A fitted model's guesses for real and hypothetical materials (not simulated directly)

At the ML-r²SCAN+rVV10 level, IrNbTe₅ZnZr₃ [Pmn2₁] shows a ρλ product along the least favorable axis of 164 ×10⁻¹⁶ Ω m².